| compound | space group | functional | formation energy with SOC [eV per atom] |
|---|---|---|---|
| Au2 B2 Pd1 | Cc | ML-r2SCAN | 0.04 |